# Learned estimates of DFT results for possibly hypothetical materials (not first-principles results)

Within ML-r2SCAN+rVV10 with HSE06 band edges, a nickel dopant on a cadmium site in CdMgO2 (Pmc21, #26) (in the growth environment that most promotes this defect) (remark: further charges may be stable) is found to have a formation energy with the Fermi level at midgap of 0.42 eV.
Within ML-r2SCAN+rVV10 with HSE06 band edges, a selenium self-interstitial in As2S2Se (P21/c, #14) (in the growth environment that most promotes this defect) (remark: further charges may be stable) is found to have a formation energy with the Fermi level at midgap of 0.97 eV.
Within ML-r2SCAN with HSE06 band edges, S vacancy in Nb2As4S9 (P-1) (in the growth that favours it most) (remark: further charges may be stable) is found to have a formation energy with the Fermi level at midgap of 0.95 eV.
A nitrogen dopant on a sulfur site in boron monosulfide (BS) (R-3m, #166) (in the growth environment that most promotes this defect) was studied in ML-r2SCAN+rVV10 with HSE06 band edges (remark: further charges may be stable), where its formation energy with the Fermi level at midgap equals 1.82 eV.
A tellurium dopant on an oxygen site in strontium indium oxide (SrIn2O4) (Pnma, #62) (in the growth environment that most promotes this defect) was studied in ML-r2SCAN with HSE06 band edges (remark: further charges may be stable), where its formation energy with the Fermi level at midgap equals 3.21 eV.
Within an ML model of the study of a defect (r2SCAN, against HSE06's band edges), interstitial Zn in SiB11TeP (C2) (remark: further charges may be stable) is found to have an energy of formation of the defect with the Fermi energy at the gap centre, in the growth limit that favours it of 3.45 eV.
A zinc vacancy in B2F10Ga4O8Y2Zn (P-1, #2) (in the growth environment that most promotes this defect) was studied in ML-r2SCAN with HSE06 band edges (remark: further charges may be stable), where its formation energy with the Fermi level at midgap equals 1.75 eV.
Within ML-r2SCAN+rVV10 with HSE06 band edges, a vanadium dopant on a zirconium site in Se8Sn2Zr3 (C2/m, #12) (in the growth environment that most promotes this defect) (remark: further charges may be stable) is found to have a formation energy with the Fermi level at midgap of 0.22 eV.